Machine-learning estimates, not calculations

At the estimated r2SCAN+rVV10 level, an IrGe(001)/Ni₃C(112̄3) junction shows a work of separation of 3.32 J/m². At the estimated r2SCAN+rVV10 level, a Co(0001) coating on Ta-terminated ε-TaN-type TaN(0001) (remark: this method has passed no lab check, and failed one on pairs that react) shows a work of separation of 5.69 J/m². At the estimated r2SCAN+rVV10 level, C2/m CoGe(110) on I-42d AgAlSe2(101) (remark: this method failed a lab check: work of separation) shows a work of separation of 1.24 J/m². At the estimated r2SCAN+rVV10 level, a Ru₄Si₃(001)/YB₁₂(100) junction shows a work of separation of 3.85 J/m². According to estimated r2SCAN+rVV10, a Ba₂NF(0001)/Si(111) junction has a work of separation of 1.64 J/m². According to estimated r2SCAN+rVV10, an YP(100)/ZrRu(100) junction has a work of separation of 2.92 J/m². At the estimated r2SCAN+rVV10 level, P63/mmc NiSb(0001) on R-3c CaCO3(0001) (remark: this method failed a lab check: work of separation) shows a work of separation of 0.91 J/m². At the estimated r2SCAN+rVV10 level, a TbZn(100)/Ge₂Sb₂Te₅(0001) junction (remark: this method failed a lab check: work of separation) shows a work of separation of 2.28 J/m². According to estimated r2SCAN+rVV10, Fm-3m Au(110) on P63/m Nb3Te4(10-10) has a work of separation of 1.52 J/m². At the estimated r2SCAN+rVV10 level, a VN(100)/Os(101̄0) junction shows a work of separation of 3.23 J/m². According to estimated r2SCAN+rVV10, a ScB₂(0001)/La₂O₂Se(0001) junction (remark: this method failed a lab check: work of separation) has a work of separation of 1.83 J/m². At the estimated r2SCAN+rVV10 level, a TiSe(101̄0)/Ca₃Ti₂O₇(100) junction (remark: this method failed a lab check: work of separation) shows a work of separation of 0.32 J/m². According to estimated r2SCAN+rVV10, an Ag(111)/Sr₄As₂O(101) junction (remark: this method failed a lab check: work of separation) has a work of separation of 1.05 J/m². At the estimated r2SCAN+rVV10 level, a LiTl(100)/HfRu(100) junction shows a work of separation of 2.73 J/m². At the estimated r2SCAN+rVV10 level, an AgMg(110) coating on Sc-terminated ScB₂(112̄1) (remark: this method has passed no lab check, and failed one on pairs that react) shows a work of separation of 1.56 J/m². At the estimated r2SCAN+rVV10 level, a PdCu₃(110)/Ho(101̄1) junction shows a work of separation of 3.69 J/m². According to estimated r2SCAN+rVV10, a W₂B(101)/Li₃Sb(100) junction (remark: this method failed a lab check: work of separation) has a work of separation of 2.41 J/m². At the estimated r2SCAN+rVV10 level, an Ir(001) coating on SrVO₃(110) (remark: this method has passed no lab check, and failed one on pairs that react) shows a work of separation of 1.79 J/m². According to estimated r2SCAN+rVV10, Cd(0001) on Ta-ended Ta2B(001) (CuAl2 structure) (remark: this method has passed no lab check, and failed one on pairs that react) has a work of separation of 2.6 J/m². According to estimated r2SCAN+rVV10, a LiPb(101̄1)/ThCl₄(101) junction (remark: this method failed a lab check: work of separation) has a work of separation of 0.58 J/m². At the estimated r2SCAN+rVV10 level, Pnma Co2Si(001) on Im-3m Nb(100) shows a work of separation of 4.44 J/m². At the estimated r2SCAN+rVV10 level, a MgSe(100)/NbBO₄(110) junction shows a work of separation of 0.45 J/m². At the estimated r2SCAN+rVV10 level, C2/m As2Te3(100) on Pnma GdGaO3(100) shows a work of separation of 0.27 J/m². At the estimated r2SCAN+rVV10 level, a ScRh₃(100)/V₃B₂(201) junction shows a work of separation of 5.59 J/m².